Predictions of a model fitted to DFT for known or invented materials (not calculations).

Cu3Tl3Gd3CsP6S20 [No. 4]
functional: ML-r2SCAN with spin–orbit coupling
valence spin splitting: 0.30 meV

Sn3Zn4LiSr2 [No. 115]
functional: ML-DFT-r2SCAN
density: 5.74 g/cm³